## non-crystalline niobium tin oxide (Nb0.92Sn0.08O2.46)
ML-r²SCAN with HSE06's shift results
remark: a learned potential made the glass; this method failed a lab check
predicted Tauc gap: 4.11 eV

## amorphous P55Nb26Ge19 oxide
ML-r²SCAN with HSE06's shift results
remark: a learned potential made the glass; this method failed a lab check
predicted Tauc gap: 4.41 eV

## non-crystalline yttrium hafnium titanium oxide (Y0.85Hf0.08Ti0.07O1.575)
ML-r²SCAN with HSE06's shift results
remark: a learned potential made the glass; this method failed a lab check
predicted Tauc gap: 4.71 eV

## non-crystalline tantalum zirconium niobium hafnium oxide (Ta0.77Zr0.09Nb0.09Hf0.05O2.43)
ML-r²SCAN with HSE06's shift results
remark: a learned potential made the glass; this method failed a lab check
predicted Tauc gap: 4.55 eV

## amorphous Si41W41Zr18 oxynitride with 50% N
ML-r²SCAN with HSE06's shift results
remark: a learned potential made the glass; this method failed a lab check
predicted Tauc gap: 3.22 eV

## non-crystalline Sb-Mg-Ga (17 at.% Mg and 9 at.% Ga, balance Sb)
ML-r²SCAN with HSE06's shift results
remark: a learned potential made the glass; this method failed a lab check
predicted Tauc gap: 0.53 eV

## amorphous Zr79Ta11Si10 oxide
ML-r²SCAN with HSE06's shift results
remark: a learned potential made the glass; this method failed a lab check
predicted Tauc gap: 5.04 eV

## amorphous Sn52Zn20Ga16Al12 oxide
ML-r²SCAN with HSE06's shift results
remark: a learned potential made the glass; this method failed a lab check
predicted Tauc gap: 2.52 eV

## non-crystalline Si-Sb (31 at.% Sb, balance Si)
ML-r²SCAN with HSE06's shift results
remark: a learned potential made the glass; this method failed a lab check
predicted Tauc gap: 0.81 eV

## non-crystalline ZrAlBaON (24.7 at.% Zr, 11.4 at.% Al, 3.1 at.% Ba, 43.2 at.% O and 17.6 at.% N)
ML-r²SCAN with HSE06's shift results
remark: a learned potential made the glass; this method failed a lab check
predicted Tauc gap: 3.60 eV

## non-crystalline tungsten yttrium oxide (Y/(W+Y) = 0.31)
ML-r²SCAN with HSE06's shift results
remark: a learned potential made the glass; this method failed a lab check
predicted Tauc gap: 4.32 eV

## non-crystalline silicon phosphorus boron aluminum oxide (P/(Si+P+B+Al) = 0.28, B/(Si+P+B+Al) = 0.18, Al/(Si+P+B+Al) = 0.05)
ML-r²SCAN with HSE06's shift results
remark: a learned potential made the glass; this method failed a lab check
predicted Tauc gap: 7.74 eV

## amorphous Mg52B34W14 oxide
ML-r²SCAN with HSE06's shift results
remark: a learned potential made the glass; this method failed a lab check
predicted Tauc gap: 4.64 eV

## non-crystalline tungsten yttrium oxide (W0.89Y0.11O2.835)
ML-r²SCAN with HSE06's shift results
remark: a learned potential made the glass; this method failed a lab check
predicted Tauc gap: 4.07 eV

## non-crystalline tin silicon zinc gallium oxide (Si/(Sn+Si+Zn+Ga) = 0.15, Zn/(Sn+Si+Zn+Ga) = 0.12, Ga/(Sn+Si+Zn+Ga) = 0.1)
ML-r²SCAN with HSE06's shift results
remark: a learned potential made the glass; this method failed a lab check
predicted Tauc gap: 2.63 eV

## non-crystalline silicon indium tin oxide (In/(Si+In+Sn) = 0.35, Sn/(Si+In+Sn) = 0.22)
ML-r²SCAN with HSE06's shift results
remark: a learned potential made the glass; this method failed a lab check
predicted Tauc gap: 3.36 eV